ML-r2SCAN gives the (011) surface plane of nickel monophosphide (NiP) (space group Pnma) a work function of 5.20 eV. ML-r2SCAN+rVV10 predicts that Th₂BSN₃(101) surface (space group P2₁) has a surface energy of 1.30 J/m2. ML-r2SCAN predicts that Zr₂NbSi₂(310) surface (space group P4/mbm) has a work function of 3.97 eV. ML-r2SCAN+rVV10 predicts that YCuMgS3 (space group P21/m) has a shear modulus of 38.6 GPa. ML-r2SCAN+rVV10 gives a-Ag₅₄Ge₂₁Hf₂₅ (remark: a learned potential made the glass) a Young's modulus of 77 GPa. ML-r2SCAN gives Ir2Nb2V7Ge (space group P-3m1) a plasma energy in r2SCAN of 2.81 eV. ML-r2SCAN gives LaZr₂Ga₂(411) surface (space group I4/mmm) a work function of 3.44 eV. ML-r2SCAN+rVV10 predicts that GaAgBH₁₂N (space group C2/m) has a hole mass of 1.59 m_e. ML-HSE06 predicts that the (010) surface of YTiO3F (space group Cc) (from the bulk band edges) has an ionization potential of 8.28 eV. ML-r2SCAN with HSE06 band edges gives the Sr self-interstitial (Srᵢ) in strontia (SrO) (space group P6₃/mmc) (under the most favorable growth conditions for the defect) (remark: further charges may be stable) a formation energy with Fermi level in mid gap of 3.53 eV. ML-r2SCAN+rVV10 gives Rb₂AcY₂AgTe₂Se₄(100) surface (space group P2/m) a surface energy of 0.47 J/m2. ML-HSE06 gives Sr₃ZnO₄ (space group C2) a predicted band gap of 3.87 eV.